Approximate values from a learned model for materials that may not exist.

We ran ML-r2SCAN on a learned potential's paths on O migration by the vacancy mechanism in B2O3 (space group Ia-3) (charge: -2, path: the easiest) and found that its migration barrier is 0.85 eV.
When Na₃Sr₂NpO₆ (space group C2/m, monoclinic) is calculated with ML-HSE06 hybrid DFT, the estimated band gap is 3.16 eV.
When a neutral missing nickel atom in Ni₂Pd₅Ti₈ (space group R-3m, rhombohedral) (μ_Ni at the Ni-rich limit) is calculated with ML-r2SCAN meta-GGA, the formation energy is 1.79 eV.
We ran ML-r2SCAN+rVV10 on the Ca₂Ni₆P₅(001) surface (space group Pmmn, orthorhombic) and found that its surface energy is 1.21 J/m².
We ran ML-r2SCAN+U on the Y₂CuScO₆(10-1) surface (space group P2₁/c, monoclinic) (from the bulk band edges) and found that its ionization energy is 6.29 eV.
We ran ML-r2SCAN with HSE06 band edges on a substitutional iron impurity at the molybdenum site in MoN₁₂ (space group R-3, rhombohedral) (remark: further charges may be stable) and found that its transition level above valence band (+1/0) is 0.55 eV.
We ran ML-r2SCAN+rVV10 on K₆ZnAs₂Te (space group P-3m1, trigonal) (remark: without LO-TO splitting) and found that its highest zone-center phonon is 275 cm⁻¹.
When V_Li migration in lithium metathiogermanate (space group Cmc2₁, orthorhombic) (ion charge: 1, path: the easiest) is calculated with ML-r2SCAN on a learned potential's paths, the migration barrier is 0.46 eV.
When SrRu(PO4)2 (space group C2/m) is calculated with ML-r2SCAN meta-GGA, the electron effective mass is 10.9 electron masses.
We ran ML-r2SCAN+D3 on amorphous Sb30Si8Se62 (remark: a learned potential made the glass) and found that its estimated gap without tail states is 1.65 eV.
We ran ML-r2SCAN meta-GGA on SiGe(100) with a Mo₃Ga overlayer and found that its interface energy is 1.27 J/m².
When amorphous W75Zn15Y10 oxide is calculated with ML-r2SCAN with HSE06's shift (remark: a learned potential made the glass; this method failed a lab check), the estimated Tauc gap is 4.18 eV.
When the tetragonal AuI(001)/monoclinic As₂S₃(010) heterointerface is calculated with ML-r2SCAN+rVV10 with HSE06 band edges, the valence offset (film less substrate) is 0.99 eV.
We ran ML-r2SCAN meta-GGA on CaMgZnRh (space group Amm2, orthorhombic) and found that its bulk modulus is 58 GPa.
When KCaMoF₆ (space group P-31c, trigonal) (300 K) is calculated with ML-r2SCAN+U, the isotopically pure lattice thermal conductivity is 1.57 W/(m K).
We ran ML-r2SCAN+rVV10 with HSE06 band edges on monolayer MoS2 on 1T-TaS2 (remark: this method failed a lab check) and found that its electron barrier is 1.06 eV.
We ran ML-r2SCAN+rVV10 on 1L BiOCl in contact with Al(100) and found that its unrelaxed work of separation is 0.23 J/m².
When Sr₂Si₃CuAs₄ (space group P-4m2, tetragonal) is calculated with ML-r2SCAN meta-GGA, the shear modulus is 27.6 GPa.
When amorphous Al64Bi28Hf8 oxide is calculated with ML-r2SCAN with HSE06's shift (remark: a learned potential made the glass; this method failed a lab check), the estimated Tauc gap is 4.04 eV.
When a film of Pd(001) on ZrO2-terminated BaZrO₃(001) is calculated with ML-r2SCAN+rVV10 with HSE06 band edges, the electron barrier is 2.29 eV.
We ran ML-r2SCAN+rVV10 on a X₁-La₂SiO₅(010)/perovskite PrScO₃(100) junction (remark: this method failed a lab check) and found that its work of separation is 1.49 J/m².
We ran ML-r2SCAN+rVV10 with HSE06 band edges on F-43m SiGe(110) on F-43m BN(110) and found that its valence offset (film less substrate) is 2.71 eV.
When monolayer ZrNCl on Ir(111) is calculated with ML-r2SCAN+rVV10, the unrelaxed work of separation is 0.38 J/m².
We ran ML-r2SCAN meta-GGA on a crystalline Pd₃WC₄/amorphous Al₂O₃ stack (remark: a learned potential made the glass) and found that its unrelaxed work of separation is 1.13 J/m².